Compound	Symmetry	Method	Remark	Result
Tl(0001) on SrF2(111) (fluorite structure)	-	ML-r2SCAN+rVV10 with HSE06 band edges	-	n-SBH 3.0 eV
NiPbBiTe₃(031) slab	Imm2, orthorhombic	ML-RPBE	-	RPBE ΔE_ads(*N) 1.8 eV
melt-quenched amorphous AsS (atomic ratio As:S = 50:50)	-	an ML model of a learned potential	-	mass per unit volume 3.2 g/cm^3
stack of two Pb₂Bi₂S₅ monolayers	-	ML-r2SCAN+rVV10	this method failed a lab check	W_sep 0.29 J/m2